compound, space group, system, theory, remark, transition level ε(+/0) measured from the VBM [eV]
YNiSb, F-43m, Se on Sb's site, ML-DFT-HSE06, further charges may be stable, 0.4